Within ML-r2SCAN+rVV10 with HSE06 band edges, Fm-3m Ag(100) on P63mc AlN(0001)A, fit 2 (remark: this method failed a lab check) is found to have a Schottky barrier Φ_n of 2.87 eV.

Within ML-r2SCAN+rVV10, a dilute Ni solute in Bi [R-3m] is found to have a solution energy relative to the elemental solute of 1.80 eV.

A (10-11) slab of ordered Ti₀.₂Hf₀.₈N [R-3m, no. 166] was studied in ML-DFT-r2SCAN, where its surface energy per unit area equals 2.32 J/m².

Within ML-DFT-r2SCAN, crystalline HfOsC₂ in contact with HfSiO₄, with 7 O/nm² at the interface (remark: a learned potential made the glass; this method failed a lab check) is found to have an effective gate work function φ_m,eff of 4.39 eV.